Estimates for ideal, clean interfaces

formula, functional, remark, interfacial work of separation [J m⁻²]
LaCuO3(01-12) on a NaN3(01-12) substrate, ML-estimated r²SCAN+rVV10, this method failed a lab check: work of separation, 0.66
Pm-3m TiIr3(111) on P63/mmc SrIn2P2(0001), ML-estimated r²SCAN+rVV10, this method failed a lab check: work of separation, 2.73
MoSi2(110) on a TiTc(110) substrate, ML-estimated r²SCAN+rVV10, -, 4.91
P63/mmc Hf(0001) on I4/mmm TaNi2(001), ML-estimated r²SCAN+rVV10, -, 4.79
Fd-3m LaPt2(100) on P63/mmc Ru(10-10), ML-estimated r²SCAN+rVV10, -, 3.7
Ti3Se4(10-10) on a Zr2InN(10-10) substrate, ML-estimated r²SCAN+rVV10, -, 1.09
Im-3m Fe(110) on Pbam Bi2Al4O9(100), ML-estimated r²SCAN+rVV10, this method failed a lab check: work of separation, 0.45
HfSi(210) on a NdAlO3(01-12) substrate, ML-estimated r²SCAN+rVV10, this method failed a lab check: work of separation, 1.65
Ba2Nb5O9(001) on an AlTi4N3(0001) substrate, ML-estimated r²SCAN+rVV10, -, 2.52
Fm-3m ScSe(100) on I4/mmm Ba2ZrS4(001), ML-estimated r²SCAN+rVV10, this method failed a lab check: work of separation, 0.69
TiIr3(100) on a ZnSnP2(110) substrate, ML-estimated r²SCAN+rVV10, this method failed a lab check: work of separation, 3.69
P-6m2 NbN(10-11) on P-3m1 CaMg2As2(0001), ML-estimated r²SCAN+rVV10, this method failed a lab check: work of separation, 1.99
Pm-3m AuZn(110) on P6/mmm TiB2(10-12), ML-estimated r²SCAN+rVV10, -, 2.86
Pd(111) on a NiSi(011) substrate, ML-estimated r²SCAN+rVV10, -, 4.13
P4/nmm ZrSiS(001) on I41/amd BaCu2O2(001), ML-estimated r²SCAN+rVV10, this method failed a lab check: work of separation, 0.85
R-3m AgScO2(0001) on Fd-3m La2Zr2O7(110), ML-estimated r²SCAN+rVV10, -, 1.49
FeAl6(111) on a Cu(111) substrate, ML-estimated r²SCAN+rVV10, -, 2.94
V3Ge(100) on a Mo3Ga(100) substrate, ML-estimated r²SCAN+rVV10, -, 5.05
Nb3Al2C(110) on a cubic C(110) substrate, ML-estimated r²SCAN+rVV10, this method failed a lab check: work of separation, 4.29
TiH2(101) on a TaMoN(001) substrate, ML-estimated r²SCAN+rVV10, -, 1.51
Pa-3 CuS2(110) on I4/mmm In(101), ML-estimated r²SCAN+rVV10, -, 1.02
Ti(10-11) on an InBO3(10-14) substrate, ML-estimated r²SCAN+rVV10, this method failed a lab check: work of separation, 3.33
Nb5Te4(110) on a ZnAs(001) substrate, ML-estimated r²SCAN+rVV10, this method failed a lab check: work of separation, 0.63
Fm-3m Ni(100) on Fm-3m CaF2(111), ML-estimated r²SCAN+rVV10, this method failed a lab check: work of separation, 0.58